{"compound": "Ti3V4", "space_group": "R-3", "system": "(0001) surface", "method": "ML-r²SCAN", "work function Φ [eV]": 3.85}
{"compound": "SrLaNi2", "space_group": "Amm2", "method": "ML-r²SCAN", "bulk elastic modulus [GPa]": 40.1}
{"compound": "SrZnH4", "space_group": "Pnma", "method": "ML-r²SCAN", "elastic shear modulus [GPa]": 23.0}
{"compound": "hexagonal Mn7Ga20", "space_group": "P63/mmc", "system": "(0001) facet", "method": "ML-r²SCAN", "r²SCAN ΔE_ads(F) [eV]": -1.07}
{"compound": "hexagonal Cs9BaHfRh3Cl24", "space_group": "P-6", "method": "ML-HSE06", "predicted band-gap energy [eV]": 3.37}
{"compound": "amorphous Si–La–O–N (30.1 at.% Si, 8 at.% La, 41.5 at.% O and 20.4 at.% N)", "method": "an ML model of a learned potential", "density [g/cc]": 3.55}
{"compound": "F-43m SiC(110) on P6/mmm LaZn5(11-21)", "method": "ML-r2SCAN+rVV10", "remark": "this method failed a lab check", "ideal work of separation [J/m²]": 2.72}
{"compound": "hexagonal Sr2RhGa3", "space_group": "P63/mmc", "method": "ML-r²SCAN", "elastic shear modulus [GPa]": 37.1}
{"compound": "triclinic Nd4In2Ga5B3O21", "space_group": "P-1", "system": "(2 -1 1) facet", "method": "ML-r²SCAN", "remark": "4f levels left out", "IP [eV]": 6.27}
{"compound": "GaAs1−xSbx (x = 0.875)/GaAs1−xPx (x = 0.6875) heterojunction on In0.125Al0.875As(001)", "method": "ML-HSE06 with spin–orbit coupling", "remark": "this method failed a lab check", "ΔEc (GaAs0.3125P0.6875 relative to GaAs0.125Sb0.875) [eV]": -0.11}
{"compound": "stack of two CrZnTeO6 monolayers", "method": "ML-r2SCAN+rVV10", "remark": "this method failed a lab check", "W_sep [J/m²]": 0.504}
{"compound": "tetragonal MnZn2VTe6", "space_group": "I41/amd", "system": "(0 0 1) facet", "method": "ML-r²SCAN", "work function Φ [eV]": 5.24}
{"compound": "cubic C (110) covered by hexagonal MoS2 (0001), lattice match 3", "method": "ML-r2SCAN+rVV10", "remark": "this method failed a lab check", "ideal work of separation [J/m²]": 0.35}
{"compound": "In (101) bonded to anti-CdI2-type Nb2C (01−12)", "method": "ML-r2SCAN+rVV10", "remark": "this method failed a lab check", "ideal work of separation [J/m²]": 2.72}
{"compound": "Al0.9375Ga0.0625As0.75P0.25/MgS1−xSex (x = 0.1875) heterojunction on AlAs(001)", "method": "ML-HSE06 with spin–orbit coupling", "remark": "this method failed a lab check", "ΔEv (Al0.9375Ga0.0625As0.75P0.25 relative to MgS0.8125Se0.1875) [eV]": 1.92}
{"compound": "tetragonal Au2Co3Sb", "space_group": "P4/nmm", "method": "ML-r²SCAN", "electron-phonon resistivity at 300 K [μΩ·cm]": 21.8}
{"compound": "orthorhombic SrBa2GeF8", "space_group": "Pmmm", "method": "ML-r²SCAN", "mh* [m_e]": 5.2}
{"compound": "monoclinic Mn2Zn2S3O", "space_group": "Pm", "method": "ML-r2SCAN and r2SCAN+rVV10", "static dielectric constant ε0": 8.9}
{"compound": "Ga2InAlTe4", "space_group": "I-4", "system": "Br on Te's site", "method": "ML-DD-RSH-CAM", "remark": "further charges may be stable", "(0/1-) thermodynamic transition level above the valence band edge [eV]": 1.00}
{"compound": "amorphous Ti–Zr–Al–Sr–O–N (15.9 at.% Ti, 9.2 at.% Zr, 8.4 at.% Al, 8.4 at.% Sr, 32.6 at.% O and 25.6 at.% N)", "method": "ML-r2SCAN with HSE06's shift", "remark": "a learned potential made the glass; this method failed a lab check", "predicted Tauc optical gap [eV]": 3.30}
{"compound": "largely disordered Cd gate electrode on ZrO2", "method": "ML-r²SCAN", "remark": "a learned potential made the glass", "unrelaxed work of separation [J/m²]": 0.47}
{"compound": "amorphous In36Si32Ga23Sn9 oxide", "method": "ML-r²SCAN", "remark": "a learned potential made the glass", "low-frequency dielectric constant": 10.4}
{"compound": "rhombohedral Ta2NiBe3", "space_group": "R-3m", "system": "(01-18) facet", "method": "ML-r²SCAN", "work function Φ [eV]": 4.28}
{"compound": "orthorhombic Li3CuH4", "space_group": "Pmn21", "method": "ML-r²SCAN", "E_f [eV/atom]": -0.32}
{"compound": "rhombohedral Mg3Ag4Sn4", "space_group": "R3c", "method": "ML-r²SCAN", "Drude plasma frequency calculated with r2SCAN [eV]": 5.29}
{"compound": "monoclinic GeSiS3", "space_group": "P21/c", "system": "Ga dopant on a Ge site, defect formation energy minimized over growth conditions", "method": "ML-r2SCAN+rVV10 with HSE06 band edges", "remark": "further charges may be stable", "defect formation energy at mid-gap [eV]": 1.16}
{"compound": "Fm-3m Pt(111) on Cmc21 BaMgF4(010)", "method": "ML-r2SCAN+rVV10 with HSE06 band edges", "remark": "this method failed a lab check", "n-type SBH [eV]": 4.28}
{"compound": "ZnAl2SiN4", "space_group": "I-42m", "system": "(101) surface, from the bulk band edges", "method": "ML-r²SCAN", "IP [eV]": 6.17}
{"compound": "monoclinic Sr2Ti4O9F2", "space_group": "C2/m", "system": "vanadium dopant on a Ti site", "method": "ML-DD-RSH-CAM", "remark": "further charges may be stable", "(0/1-) thermodynamic transition level above the valence band edge [eV]": 3.25}
{"compound": "triclinic GaSiAsO5", "space_group": "P1", "method": "ML-r2SCAN+rVV10", "CBM effective mass [m_e]": 1.42}
{"compound": "triclinic Zn3W(H2PO3)8·4H2O", "space_group": "P1", "method": "ML-r2SCAN+rVV10", "bulk elastic modulus [GPa]": 27.1}
{"compound": "tetragonal Cd2SeTe", "space_group": "P-4m2", "system": "antisite Te on the Cd sublattice", "method": "ML-HSE06", "remark": "further charges may be stable", "(0/1-) thermodynamic transition level above the valence band edge [eV]": 1.35}